# ML estimates for possibly hypothetical materials

* Pt3Pd20Ag2Al10Mg5 [P1, no. 1]: ML-DFT (r2SCAN) absorption of a small sphere in water (700 to 1350 nm) 4.66 μm²/μm³
* Ba2Mg4Sb3Al [P-4m2, no. 115]: ML-DFT (r2SCAN) absorption of a small sphere in water (700 to 1350 nm) 8.14 μm²/μm³
* Al9Ir2La [I4_1/amd, no. 141]: ML-DFT (r2SCAN) absorption of a small sphere in water (700 to 1350 nm) 3.96 μm²/μm³
* AgPd2Y2 [Cmmm, no. 65]: ML-DFT (r2SCAN) absorption of a small sphere in water (700 to 1350 nm) 7.42 μm²/μm³
* PdY3Sr [Pmn2_1, no. 31]: ML-r2SCAN+rVV10 absorption of a small sphere in water (700 to 1350 nm) 6.53 μm²/μm³
* Ti30Si32MoW [Cm, no. 8]: ML-DFT (r2SCAN) absorption of a small sphere in water (700 to 1350 nm) 4.87 μm²/μm³
* Sn3Nb4Ba2O13 [P4_2/mmc, no. 131]: ML-r2SCAN+rVV10 absorption of a small sphere in water (700 to 1350 nm) 10.7 μm²/μm³
* NiHf6Sb2 [P-62m, no. 189]: ML-r2SCAN+rVV10 absorption of a small sphere in water (700 to 1350 nm) 4.59 μm²/μm³
* Au5AgNi2Cr15 [P4/mmm, no. 123]: ML-DFT (r2SCAN) absorption of a small sphere in water (700 to 1350 nm) 4.73 μm²/μm³
* Cu2TaZrGe4 [P4mm, no. 99]: ML-DFT (r2SCAN) absorption of a small sphere in water (700 to 1350 nm) 3.17 μm²/μm³
* GaLi2Sb2 [C2/m, no. 12]: ML-DFT (r2SCAN) absorption of a small sphere in water (700 to 1350 nm) 4.13 μm²/μm³
* Cu2Nb3Mn9Ta2Zr4 [P-3m1, no. 164]: ML-DFT (r2SCAN) absorption of a small sphere in water (700 to 1350 nm) 3.86 μm²/μm³